amorphous InTeSe (atomic ratio In:Te:Se = 3:43:54)
functional: ML-r²SCAN+rVV10
remark: a learned potential made the glass
density: 5.11 g/cm³

AgPt6Sn (P4/mmm)
functional: ML-r2SCAN meta-GGA
shear modulus: 56 GPa

Au (001) on a Ta2C (0001) substrate
functional: ML-r²SCAN+rVV10
remark: this method failed a lab check
work of separation: 4.32 J/m²

defect spinel O8Ti3Zn2, P-for-O substitution, in the growth limit that most favours this defect
functional: ML-r²SCAN with HSE06 band edges
remark: further charges may be stable
formation energy with Fermi level in mid gap: 1.39 eV

As4In2MgSn (I-42m), Al-for-Mg substitution, in the growth limit that most favours this defect
functional: ML-r²SCAN+rVV10 with HSE06 band edges
remark: further charges may be stable
formation energy with Fermi level in mid gap: -0.09 eV

Si3P5 (C2/m), temperature: 300
functional: ML-r2SCAN meta-GGA
mean lattice thermal conductivity with one isotope of each element at 300 K by the Boltzmann equation in r2SCAN: 33 W/(m K)

B2NSc(20-21) surface (P6/mmm)
functional: ML-r2SCAN meta-GGA
surface energy: 1.99 J/m²

N3V2W (P-6m2)
functional: ML-r2SCAN meta-GGA
estimated band gap: 0.00 eV

Pt(111) on Sr2TiO4(001) (K2NiF4 structure)
functional: ML-r²SCAN+rVV10
remark: this method failed a lab check
work of separation: 1.18 J/m²

R-3m BaSiF6(11-20) on F-43m SiGe(110)
functional: ML-r²SCAN+rVV10 with HSE06 band edges
valence offset (film less substrate): -6.28 eV

bilayer BaHCl
functional: ML-r²SCAN+rVV10
remark: this method failed a lab check
work of separation: 0.350 J/m²

Ge0.28125Si0.71875/Ge0.90625Si0.09375 (substrate: Si0.21875Ge0.78125(001))
functional: ML-HSE06 with spin–orbit coupling
remark: this method failed a lab check
hole barrier from the first layer into the second: -0.41 eV

Mg3SeS2 (Immm), Rh on Mg's site, in the growth that favours it most
functional: ML-r²SCAN with HSE06 band edges
remark: further charges may be stable
formation energy with Fermi level in mid gap: 0.86 eV

CaMgNi4O8 (C2/m)
functional: ML-r²SCAN+U
shear modulus: 66 GPa

SiTi63 (Fmm2)
functional: ML-r2SCAN meta-GGA
estimated band gap: 0.00 eV

a-Nd2Sr2O5/4H-SiC
functional: ML-r²SCAN with hybrid band edges
remark: a learned potential made the glass; this method failed a lab check; 4f levels left out
electron barrier: -0.49 eV